Estimates, from a fitted model

compound | ML-estimated elastic constant C44 [GPa]
Ti0.9Nd0.1B1.97 (titanium neodymium boride) is 220
B2 N5 Ni1 is 43
ZrTi2Ge3 (zirconium titanium germanide) is 77
B2 C1 Lu1 Mo2 is 110
Ta0.9Li0.1P0.83 (tantalum lithium phosphide) is 100
V4C (vanadium carbide) is 90
Hf2 I3 In1 O13 is 33
intermetallic AuRh is 90
Hf0.8Y0.2O1.909 (hafnium yttrium oxide) is 79
intermetallic Ta0.8Mn2.2 is 110
cubic intermetallic Cu0.99Au0.01 (Fm-3m, No. 225) is 76
intermetallic Al7Pd3 is 56
cubic intermetallic Fe0.42Pt0.58 (Fm-3m, No. 225) is 110
Cl1 F1 Mn1 is 17
CdAgF3 (cadmium silver fluoride) is 15
CeCoMg is 22
Yb6Cu7WO19 (ytterbium copper tungsten oxide) is 59
LiCdF3 (lithium cadmium fluoride) is 26
intermetallic MnSn is 43
intermetallic V0.66Ni0.34 is 80
Ti0.94Al0.06C0.97 (titanium aluminum carbide) is 170
Na0.9Li0.1Br (sodium lithium bromide) is 11
tetragonal B1 C1 La1 Pt1 (P4/nmm, No. 129) is 60
intermetallic ZrNiRu is 90